Estimates, from a fitted model

# ML-estimated melting point T_m [kelvin]; ML-estimated Debye temperature [K]; ML-estimated total thermal conductivity [W/(m K)]; ML-estimated formation enthalpy [eV atom⁻¹]; ML-estimated polycrystalline bulk modulus [GPa]
N6Cl6, 173 143 2.20 0.16 5.8
CuTeMoO6, 1047 310 1.78 -1.44 54
BaNaBS3, 1087 241 1.17 -1.46 30
Al6CaNi3TlYb3, 1259 295 19.0 -0.52 79
La2PCl3, 1354 252 1.23 -2.42 48
K3EuBr6, 905 138 0.99 -2.03 15
intermetallic BaCd2, 895 153 10.1 -0.32 28
SrCdGeSe4, 1166 203 0.80 -1.02 35
Ag2HgGeS4, 1094 204 0.51 -0.30 55
intermetallic KNi2, 1049 265 22.8 0.13 65
intermetallic YCu3 (No. 166), 1185 272 29.4 -0.21 90
LaK3Cl6, 939 195 1.04 -2.43 17
Zn2Mg(NO3)2, 849 373 1.98 -1.18 58
CdHI3, 518 114 0.57 -0.49 14
rubidium hafnium oxide (Rb2Hf2O5), 1966 325 2.60 -3.18 90
intermetallic ZrPd5, 1724 307 26.2 -0.55 180
rubidium lead fluoride (RbPbF3), 893 196 1.00 -2.58 34
Nb3.8Ge0.2, 2343 284 19.3 -0.08 180
SeF4 (No. 19), 254 186 1.28 -1.70 11
Sc11Rh4, 1432 243 2.84 -0.62 90
cesium gadolinium chloride (Cs3GdCl6), 1044 148 0.78 -2.45 16
cobalt telluride (CoTe), 1293 266 15.1 -0.20 80
Co2SiBr8, 510 142 0.94 -0.79 13
intermetallic Ce0.87Y0.13, 828 136 8.0 -0.08 21
TeMo (No. 229), 1510 201 8.5 -0.22 58
erbium antimonide (Er2Sb5), 1322 208 11.4 -0.66 58
NaGd(PS3)2 (No. 14), 1095 246 1.07 -1.12 35
Na2Li2Mn3W2O11, 1357 416 2.09 -2.24 100
intermetallic NaPd, 981 242 138 -0.16 58
magnesium yttrium zirconium oxide (Mg2Y2ZrO7), 2298 580 2.70 -3.61 150
As4N3Br11, 334 127 0.89 -0.21 10
copper oxide (Cu2O5), 715 361 9.3 -0.23 51